ML-r2SCAN+SOC gives IrAgPbF6 (P42nm) a conduction spin splitting of 56 meV.

ML-DFT-r2SCAN predicts that Pd2SbTe (P-6m2) has a longitudinal sound speed of 4.0 km/s.

ML-DFT-r2SCAN predicts that NdTl3NiGe (P63/mmc) has a mean interband ε2 from 800 to 2500 nm of 47.

ML-r2SCAN0, of the electrons alone, at long wavelengths predicts that Zn2Si3O8 (P4332) has a birefringence of 0.00.

ML-DFT-r2SCAN predicts that AgPaO3 (Pnma) (temperature: 300 K) has a median speed (heat carriers) of 1.9 km/s.

ML-r2SCAN shifted to the HSE06 gap predicts that Na2Ge2S5 (Cmcm) has a Abbe number of 17.

ML-r2SCAN shifted to the HSE06 gap predicts that LiTiVSe4 (Cm) has an estimated onset above band gap of 0.10 eV.

ML-r2SCAN+SOC predicts that Rb2LiAsS4 (Fddd) has a valence spin splitting of 0.0 meV.

ML-r2SCAN+U+rVV10 predicts that the (10-17) facet of rhombohedral CrBr3 (from the bulk band edges) has an electron affinity of 5.2 eV.

ML-DFT-r2SCAN predicts that Ca2MgIn3Ge4 (P-4m2) has an elastic constant (C12) of 51 GPa.

ML-r2SCAN+rVV10 gives Cs2Rh (P-3m1) a density of 4.0 g/cm³.

ML-r2SCAN+rVV10 and r2SCAN predicts that CsK3Y4Se8 (R-3m) has a hole polaron mass of 1.2 m_e.

ML-r2SCAN+rVV10 predicts that Ga20Si3Ge2Sb10Se5 (P42/m) (temperature: 300 K) has a median lifetime (heat carriers) of 67 ps.

ML-DFT-r2SCAN gives ScMnPd17 (R3m) a resistivity times mean free path along worst axis of 13 ×10⁻¹⁶ Ω m².

ML-DFT-r2SCAN predicts that TiAl5GeW (Cmmm) has a mean sound speed of 4.3 km/s.

ML-r2SCAN with HSE06 band edges predicts that substitutional Fe on the H site in LiH2PO3 (Pna21) (at the allowed chemical potentials that minimize its formation energy) (remark: further charges may be stable) has a formation energy with Fermi level at valence band top (charge +2) of -2.6 eV.

ML-DFT-r2SCAN predicts that Ho6NpO12 (R-3) (remark: 4f moments left out) has a lead of parallel spins over the best other order of 0 meV per magnetic atom.

ML-r2SCAN+rVV10 predicts that C18H15W5O (P-1) has a hole density of states mass of 5 m_e.

ML-DFT-r2SCAN predicts that Zr2IrZn (Cmcm) has a width of hyperbolic range of 0.00 eV.

ML-r2SCAN+U gives C15H14N4O4 (P-1) a Debye temperature of 316 K.

ML-r2SCAN+SOC predicts that Cs4Li3P2I13 (Cm) has a r2SCAN gap with the coupling of 1.6 eV.

ML-r2SCAN+rVV10 predicts that CoAl(110) on a Fe3Al(110) substrate has a contact potential of 0.2 eV.

ML-DFT-r2SCAN predicts that Ta14SiMo (P4/mmm) has an elastic constant (C44) of 67 GPa.

ML-DFT-r2SCAN predicts that DyCuRh6 (P4/mmm) (remark: 4f moments left out) has a largest spin moment within a sphere of 0.5 μB.

ML-r2SCAN+rVV10 gives amorphous Sn53Zn24In12Si11 oxide (remark: a learned potential made the glass) a mean bond length of 2.03 Å.

ML-DFT-r2SCAN gives Mg5Ta6Sn3AsRu2 (P-6m2) a Debye temperature of 297 K.

ML-r2SCAN+rVV10 predicts that Ra3Ga7Ge4AsS18 (Pmn21) has a hole density of states mass of 5 m_e.

ML-r2SCAN+U predicts that olivine Mn2GeS4 (temperature: 300 K) has a heat capacity weighted anharmonic linewidth percent of frequency of 3.1.

ML-r2SCAN+rVV10 predicts that BaZnSbTe4 (P-1) has a hydrostatic bulk modulus of 23 GPa.

ML-r2SCAN+U+rVV10 predicts that Al2TiBr8 (Pnnm) has a highest phonon frequency of 464 cm-1.

ML-r2SCAN with HSE06 band edges gives substitutional Fe on the Mg site in Mg2SnGeP4 (I-4) (remark: further charges may be stable) a transition level below conduction band (0/-1) of 0.4 eV.

ML-DFT-r2SCAN predicts that Hf3PN6 (Cmc21) has an interband ε2 (1 eV) of 3.2.